Approximate values from a learned model for real and hypothetical materials

crystal, symmetry, theory, longitudinal wave velocity [km s⁻¹]
ZnNiB₂O₅, "P-1, no. 2", ML-r²SCAN+U, 7.1
Cs2HgPt3S8, Cc, ML-r2SCAN, 2.8
SrCuAs₂, "Cmcm, no. 63", ML-r2SCAN, 4.2
Pt₃MoO₈, "P6₃mc, no. 186", ML-r2SCAN, 4.9
In₉Re₁₄Ge₇Bi₆, "F-43m, no. 216", ML-r²SCAN+rVV10, 3.9
Ba₂AgAl₇, "P-4m2, no. 115", ML-r2SCAN, 5.0
TeO₂I, "Pm, no. 6", ML-r²SCAN+rVV10, 3.0
Ca₆Si₂OFr, "Fm-3m, no. 225", ML-r2SCAN, 5.1
ordered Mg₃In₀.₅Al₀.₅, "P4/mmm, no. 123", ML-r2SCAN, 5.4
C8H10NaNO6S, P-1, ML-r²SCAN+rVV10, 4.3
Si5O2, C2/c, ML-r2SCAN, 8.1
Ba₄TaCoSe₄O₄, "Cmmm, no. 65", ML-r²SCAN+U, 4.1
NbTi2Rh3PdAs4, Pm, ML-r2SCAN, 5.4
AlZn4Cu2Sn2Pd7, P3, ML-r2SCAN, 4.5
Mg₄In₃Bi₄, "Immm, no. 71", ML-r²SCAN+rVV10, 2.7
Ta₅ZnB₂, "Immm, no. 71", ML-r2SCAN, 5.1